Machine-learning estimates, not calculations

ML-estimated DFT-HSE06 predicts that B on the Hf site next to an interstitial vanadium atom in monoclinic hafnium dioxide (P2₁/c, no. 14) (remark: shallow levels aren't counted) has a transition level above valence band (+3/+2) of 0.18 eV.
ML-estimated DFT-r2SCAN predicts that migration of the Li_C–V_C pair in 3C-carborundum (F-43m, no. 216) (q = +1) has a migration barrier of 4.71 eV.